formula; space group; system; theory; remark; result
Li2Sn6O13; C2/m; -; ML-DFT (r2SCAN); -; static permittivity 9.8
orthorhombic As3Ge3Rb; Pnma, orthorhombic; V_As; ML-hybrid DFT (HSE06); further charges may be stable; transition level above valence band (+1/0) 0.43 eV
Al0.69P0.24B0.07O1.515N0.15 glass; -; -; ML-DFT (r2SCAN); a learned potential made the glass; static dielectric constant 6.89
tetragonal Ba2Ca2OP2; I-42m, tetragonal; (101) face, from the bulk band edges; ML-hybrid DFT (HSE06); -; ionization potential 2.73 eV
orthorhombic AlCuSn; Fddd, orthorhombic; -; ML-DFT (r2SCAN); -; plasma frequency 6.65 eV
Ta3NbGaC2; P63/mmc; -; ML-DFT (r2SCAN); -; shear modulus 138 GPa
hexagonal ZrB2(0001) on top of orthorhombic Ba2PdF6(111); -; -; ML-r2SCAN+rVV10 with HSE06 band edges; this method failed a lab check; electron barrier 1.25 eV
trigonal Co2AlSi2(01-11) on top of cubic Rb2S(111), fit 2; -; -; ML-r2SCAN+rVV10 with HSE06 band edges; this method failed a lab check; electron barrier 2.09 eV
Fm-3m Co2MnSi(110) on R-3m CdCl2(0001); -; -; ML-r2SCAN+rVV10; this method failed a lab check; work of separation 0.30 J/m²
hexagonal AgAl5; P6322, hexagonal; -; ML-DFT (r2SCAN); without LO-TO splitting; top optical phonon 347 cm⁻¹
tetragonal CaPdSi3; I4mm, tetragonal; (100) face; ML-DFT (r2SCAN); -; surface energy 0.91 J/m²
Y2GdZrO5N; P31m; -; ML-DFT (r2SCAN); -; predicted band gap 3.06 eV
trigonal Ag2Cl12CrGaK4; P-3m1, trigonal; -; ML-r2SCAN+U+rVV10; -; predicted band gap 1.40 eV
AlTaTe4; C2/m; -; ML-r2SCAN0; -; predicted band gap 0.29 eV
Ba2Al22ZnSi; C2/m; -; ML-DFT (r2SCAN); -; predicted band gap 0.00 eV
Ca2Rh4IrB4; Fmmm; (153) surface; ML-DFT (r2SCAN); -; surface energy 1.94 J/m²